compound & functional & remark & eWF [eV] \\
\hline
PbTa on amorphous SiO2 & ML-DFT (r2SCAN) & a learned potential made the glass; this method failed a lab check & 4.1 \\
In3Pt electrode on a-ZrO2, with 7 O/nm² at the interface & ML-DFT (r2SCAN) & a learned potential made the glass; this method failed a lab check & 4.9 \\
Lu on amorphous HfSiO4 & ML-DFT (r2SCAN) & a learned potential made the glass; this method failed a lab check & 3.7 \\
crystalline CuCd on amorphous Al2O3 with 7 O/nm² between them & ML-DFT (r2SCAN) & a learned potential made the glass; this method failed a lab check & 5.5 \\
crystalline NiW on amorphous HfSiO4 with 4.5 O/nm² between them & ML-DFT (r2SCAN) & a learned potential made the glass; this method failed a lab check & 4.9 \\
Ga3Cu electrode on a-SiO2 & ML-DFT (r2SCAN) & a learned potential made the glass; this method failed a lab check & 4.2 \\
La3Ru electrode on a-Al2O3 & ML-DFT (r2SCAN) & a learned potential made the glass; this method failed a lab check & 3.4 \\
Tc3Rh on amorphous Al2O3 & ML-DFT (r2SCAN) & a learned potential made the glass; this method failed a lab check & 4.4 \\
largely disordered TiZr electrode on a-Al2O3, with 7 O/nm² at the interface & ML-DFT (r2SCAN) & a learned potential made the glass; this method failed a lab check & 3.4 \\
TiSc electrode on a-SiO2 & ML-DFT (r2SCAN) & a learned potential made the glass; this method failed a lab check & 3.3 \\
largely disordered AlIr electrode on a-HfO2, with 2 O/nm² at the interface & ML-DFT (r2SCAN) & a learned potential made the glass; this method failed a lab check & 4.4 \\
largely disordered Al3Lu electrode on a-HfSiO4, with 2 O/nm² at the interface & ML-DFT (r2SCAN) & a learned potential made the glass; this method failed a lab check & 3.8 \\
Hf3Zr electrode on a-ZrO2 & ML-DFT (r2SCAN) & a learned potential made the glass; this method failed a lab check & 3.7 \\
Nb3Ca electrode on a-Al2O3, with 4.5 O/nm² at the interface & ML-DFT (r2SCAN) & a learned potential made the glass; this method failed a lab check & 3.3 \\
CuMo electrode on a-HfSiO4, with 4.5 O/nm² at the interface & ML-DFT (r2SCAN) & a learned potential made the glass; this method failed a lab check & 4.9 \\
crystalline Ti3RuC4 electrode on a-HfO2 & ML-DFT (r2SCAN) & a learned potential made the glass; this method failed a lab check & 4.6 \\